Rough figures, taken from calculations and perturbed at random

approximate DFT-HSE06 predicts that an In-for-Hf substitution neighboring a S-for-O substitution in monoclinic HfO<sub>2</sub> (remark: a level of In_Hf–S_O may be missing) has a transition level below conduction band (+3/+1) of 3.66 eV.